To the reader: each result here is what a machine-learned model estimates the named functional would give, not a calculation or measurement. Some random noise has been added.

Evaluating the binding energy for an extra Mn atom between lattice sites in the first coordination shell of the P-on-O substitution in Si2N2O (Cmc21) (remark: all defects neutral) with estimated HSE06 gives 4.5 eV.
Based on estimated HSE06, the neutral-pair binding energy (positive when the pair is more stable than its separate neutral parts) for the Br-on-S substitution and a single P atom replacing W on neighbouring sites in WS2 (P63/mmc) is estimated at 2.3 eV.
The value we adopt for the estimated HSE06 neutral complex binding energy of B at an interstitial site paired with an interstitial Na atom at nearest-neighbour distance in β-Ga2O3 is -0.1 eV.
Estimated r2SCAN+rVV10 puts the relaxed separation work (lower of the values for leaving the impurity on the film or on the substrate) for NiAl(110)/Y-ended aluminium diboride-type YB2(11-21) with 9.1 Zr atoms per square nanometre between film and substrate (remark: this method has passed no lab check, and failed one on pairs that react) at 2.9 J/m².
Estimated HSE06 puts the binding energy (energy released when two neutral defects form a neutral pair) for the 1NN complex of the Nb_i defect with the Zr_Zn substitutional defect in ZnSe (F-43m) at about 1.5 eV.
We consider the nearest-neighbour configuration of one W atom in place of a host Ga atom and the P vacancy in GaP, for which the estimated HSE06 pair binding energy (energy of the isolated neutral defects minus that of the neutral pair) is 0.9 eV.
Note that the estimated HSE06 neutral-pair binding energy for a defect pair in hafnon, HfSiO4 with Cl occupying one O site next to a vacancy left by a missing Si atom is 7.3 eV.
Based on estimated r2SCAN, the relaxed separation work (lower of the values for leaving the impurity on the film or on the substrate) for an overlayer of Sn(100) on rock salt-type ZrN(110) with 10.1 atoms/nm² of F at the buried interface (remark: not checked against measurements) is estimated at 0.2 J/m2.
According to estimated HSE06, the defect-pair binding energy (all species neutral, positive for attraction) for a complex of interstitial Mo and one Al atom in an interstitial position at nearest-neighbour separation in GaP (F-43m) equals 1.2 eV.
Result for Re at a site normally held by Si as a nearest neighbour of the Al_i defect in SiGe, ordered as zinc blende (the real alloy is random) (remark: all defects neutral), estimated HSE06 level, binding energy: about 2.5 eV.
For the segregation energy per atom (most stable interface position minus a position inside the semiconductor) of the Nb interstitial at the HfW2/Si(110) interface (remark: an idealized interface), estimated r2SCAN yields -2.97 eV.
The estimated HSE06 data give the defect-defect binding energy for SiGe (F-43m) with the Hf interstitial sitting right next to La occupying one Ge site (remark: all defects neutral) as about 2.6 eV.
Within the estimated r2SCAN approximation, the interfacial work of separation (both surfaces relaxed, impurity retained by the one that binds it more strongly) for Pd-ended PdCoO2(0001) (delafossite structure) coated with Pt(001), with 4.9 Cl atoms per square nanometre at the boundary (remark: not checked against measurements) takes the value about 0.6 J/m2.
Based on estimated HSE06, the neutral-pair binding energy for a single Fe interstitial adjacent to C on a host lattice site in germanium is estimated at about 1.5 eV.
